Approximate values: calculated results with some random noise added.

Approximate HSE06 + spin-orbit coupling hole barrier from the first layer into the second for the In0.5Ga0.5P–Al0.5625Ga0.4375As heterointerface (substrate: GaAs(001)): about -0.25 eV.
In approximate HSE06 + spin-orbit coupling, the hole barrier from the first layer into the second associated with In0.25Al0.75P/Al0.375Ga0.625As0.75P0.25 on GaAs(001) is -0.55 eV.
[approximate HSE06 + spin-orbit coupling] The hole barrier from the first layer into the second for the Hg0.5Mg0.5Se–Hg0.0625Cd0.9375Se heterointerface (substrate: Hg0.5Mg0.5Se(110)) is -0.4 eV.
For the MgS0.5625Te0.4375–CdSe heterointerface (substrate: ZnTe(001)), the hole barrier from the first layer into the second expected from approximate HSE06 + spin-orbit coupling is about -0.08 eV.
The approximate HSE06 + spin-orbit coupling number for the hole barrier from the first layer into the second of the Al0.5Ga0.5As–In0.1875Ga0.8125P heterointerface (substrate: GaAs(110)) is about 0.14 eV.
In the approximate HSE06 + spin-orbit coupling description of the Cd0.9375Mg0.0625S0.0625Se0.9375–Zn0.5Mg0.5Se0.4375Te0.5625 heterointerface (substrate: InP(001)), the hole barrier from the first layer into the second is about -0.30 eV.
For the GaAs0.125P0.875–Al0.8125Ga0.1875P heterointerface (substrate: GaP(001)), the approximate HSE06 + spin-orbit coupling hole barrier from the first layer into the second is 0.72 eV.
With the approximate HSE06 + spin-orbit coupling functional, the hole barrier from the first layer into the second for In0.8125Ga0.1875P/Zn0.625Cd0.375Se on InP(110) works out to about 0.54 eV.
